ML-r2SCAN with hybrid band edges gives an amorphous scandium oxide/In2AsP gate stack (remark: a learned potential made the glass; this method failed a lab check) an electron barrier of 2.91 eV. ML-r2SCAN with hybrid band edges gives an amorphous Ti0.6Sm0.4O1.8/Ge7Sn gate stack (remark: a learned potential made the glass; this method failed a lab check; 4f levels left out) an electron barrier of 2.15 eV. ML-r2SCAN with hybrid band edges gives an amorphous Ga0.6Be0.4O0.79N0.34/4H-SiC gate stack (remark: a learned potential made the glass; this method failed a lab check) an electron barrier of -0.46 eV. ML-r2SCAN with hybrid band edges predicts that an amorphous Sr0.6Ti0.4O1.4/1L tungsten diselenide gate stack (remark: a learned potential made the glass; this method failed a lab check) has an electron barrier of 2.79 eV. ML-r2SCAN with hybrid band edges predicts that an amorphous Ca0.8Nb0.2O1.11N0.12/gallium nitride gate stack (remark: a learned potential made the glass; this method failed a lab check) has an electron barrier of 1.18 eV. ML-r2SCAN with hybrid band edges predicts that an amorphous Si0.8Tb0.2O1.63N0.18/gallium nitride gate stack (remark: a learned potential made the glass; this method failed a lab check; 4f levels left out) has an electron barrier of 3.34 eV. ML-r2SCAN with hybrid band edges gives an amorphous Zr0.1Ti0.9Se2/gallium nitride gate stack (remark: a learned potential made the glass; this method failed a lab check) an electron barrier of 0.64 eV. ML-r2SCAN with hybrid band edges predicts that an amorphous Lu0.9La0.1O1.5/gallium nitride gate stack (remark: a learned potential made the glass; this method failed a lab check) has an electron barrier of 1.37 eV.